Estimates for ideal, clean interfaces

We ran ML-estimated r2SCAN+rVV10 on R-3m Ba2NF(0001) on I41/amd TiO2(101) and found that its work of separation is 1.12 J/m².
We ran ML-estimated r2SCAN+rVV10 on Ga(111) covered by PdSi(111) and found that its work of separation is 2.07 J/m².
We ran ML-estimated r2SCAN+rVV10 on ZrB12(100) covered by ScB12(100) and found that its work of separation is 5.82 J/m².
We ran ML-estimated r2SCAN+rVV10 on Pm-3m CoGa(110) on Fm-3m Ag(111) and found that its work of separation is 2.37 J/m².